Machine-learning estimates, not calculations

antifluorite Rh₂P (100)/face-centered cubic Pd (110) stack / ML-r2SCAN+rVV10 / work of separation per unit area: 3.71 J/m^2
P42/mnm CrO2(100) on P42/mnm MnF2(100) / ML-r2SCAN+rVV10 (remark: this method failed a lab check: work of separation) / work of separation per unit area: 1.16 J/m^2
Pm-3m MgAu(100) on Fm-3m K2PtCl6(100) / ML-r2SCAN+rVV10 (remark: this method failed a lab check: work of separation) / work of separation per unit area: 0.55 J/m^2
cubic V₃Ge (111)/rhombohedral NaTmS₂ (0001) stack / ML-r2SCAN+rVV10 (remark: this method failed a lab check: work of separation) / work of separation per unit area: 1.38 J/m^2
monoclinic Nb₆C₅ (111̄)/TaN (101̄0) [P6̄m2] stack / ML-r2SCAN+rVV10 / work of separation per unit area: 2.51 J/m^2
hexagonal Ti (101̄1)/cubic NaCl (100) stack / ML-r2SCAN+rVV10 (remark: this method failed a lab check: work of separation) / work of separation per unit area: 0.59 J/m^2
Cu3Au-type HfIr₃ (100)/rutile-type IrO₂ (101) stack / ML-r2SCAN+rVV10 / work of separation per unit area: 4.48 J/m^2
Im-3m Na(110) on Pnma Cr3C2(001) / ML-r2SCAN+rVV10 / work of separation per unit area: 1.17 J/m^2
trigonal MgBe₂N₂ (0001)/trigonal SnSe₂ (0001) stack / ML-r2SCAN+rVV10 / work of separation per unit area: 0.33 J/m^2
Fm-3m TiN(100) on Cmme Pb2OClF(010) / ML-r2SCAN+rVV10 (remark: this method failed a lab check: work of separation) / work of separation per unit area: 0.52 J/m^2
monoclinic AlWO₄ (201̄)/tetragonal CuAlSe₂ (101) stack / ML-r2SCAN+rVV10 / work of separation per unit area: 1.13 J/m^2
Fm-3m ZrO2(110) on P-3m1 Ba3MgNb2O9(11-20) / ML-r2SCAN+rVV10 / work of separation per unit area: 1.72 J/m^2
orthorhombic TiSi (001)/pyrochlore Bi₂Ir₂O₇ (111) stack / ML-r2SCAN+rVV10 / work of separation per unit area: 3.27 J/m^2
orthorhombic CoGe₂ (110)/cubic HfO₂ (111) stack / ML-r2SCAN+rVV10 (remark: this method failed a lab check: work of separation) / work of separation per unit area: 1 J/m^2
rhombohedral perovskite LaCuO₃ (112̄0)/rhombohedral BiI₃ (011̄2) stack / ML-r2SCAN+rVV10 (remark: this method failed a lab check: work of separation) / work of separation per unit area: 0.4 J/m^2
B2 TbZn (100)/MgCu2-type ZrW₂ (100) stack / ML-r2SCAN+rVV10 / work of separation per unit area: 3.89 J/m^2
hexagonal WSe₂ (0001)/orthorhombic Ca₂Ge (100) stack / ML-r2SCAN+rVV10 / work of separation per unit area: 0.65 J/m^2
MAX-phase Ti₂GaN (0001)/face-centered cubic Au (100) stack / ML-r2SCAN+rVV10 / work of separation per unit area: 4.51 J/m^2
orthorhombic Zn₂SnO₄ (010) [spinel (110)]/cubic InAs (110) stack / ML-r2SCAN+rVV10 / work of separation per unit area: 1.54 J/m^2
Immm CsS(011) on P-3m1 MgBe2N2(10-11) / ML-r2SCAN+rVV10 / work of separation per unit area: 0.26 J/m^2
Cmc21 MoP2(010) on Fm-3m HfN(100) / ML-r2SCAN+rVV10 / work of separation per unit area: 2.05 J/m^2
A15 Nb₃Au (100)/body-centered cubic Nb (110) stack / ML-r2SCAN+rVV10 / work of separation per unit area: 4.45 J/m^2
tetragonal MnAl (001)/anti-ThCr2Si2-type La₂BiO₂ (101) stack / ML-r2SCAN+rVV10 / work of separation per unit area: 1.87 J/m^2
tetragonal TaMoN (001)/cubic ZnSe₂ (110) stack / ML-r2SCAN+rVV10 (remark: this method failed a lab check: work of separation) / work of separation per unit area: 1.41 J/m^2
Ag(001) on BeO(11−20) (wurtzite structure) / ML-r2SCAN+rVV10 (remark: this method failed a lab check: a work of adhesion's change between two substrates) / interface separation energy: 0.53 J/m^2
tetragonal Zr₃Si (110)/face-centered cubic Rh (110) stack / ML-r2SCAN+rVV10 / work of separation per unit area: 5.72 J/m^2
Pm-3m FeRh(100) on Cmc21 WP2(111) / ML-r2SCAN+rVV10 / work of separation per unit area: 4.09 J/m^2
Sr (111)/TaN-terminated ε-Fe2N-structured Ta₂N (101̄1) interface / ML-r2SCAN+rVV10 (remark: this method has passed no lab check, and failed one on pairs that react) / interface separation energy: 1.74 J/m^2
tetragonal FePt (100)/B3 AlSb (110) stack / ML-r2SCAN+rVV10 (remark: this method failed a lab check: work of separation) / work of separation per unit area: 2.3 J/m^2
Ni (001)/scheelite-structured HfGeO₄ (112) interface / ML-r2SCAN+rVV10 (remark: this method failed a lab check: a work of adhesion's change between two substrates) / interface separation energy: 2.19 J/m^2
face-centered cubic Pb (110)/NaCl-type NaI (110) stack / ML-r2SCAN+rVV10 (remark: this method failed a lab check: work of separation) / work of separation per unit area: 0.27 J/m^2
orthorhombic WP₂ (021)/hexagonal Zr (101̄0) stack / ML-r2SCAN+rVV10 / work of separation per unit area: 4.96 J/m^2